Pnma AlO<sub>2</sub>H(100) with a P6<sub>3</sub>/mmc Zr<sub>2</sub>InN(0001) overlayer was studied in ML-r²SCAN+rVV10 (remark: this method failed a lab check), where its interface separation energy equals 1.1 J m-2.

Within ML-r2SCAN, a NiSb/InAlP<sub>2</sub>(001) Schottky contact is found to have an interfacial energy of 0.9 J m-2.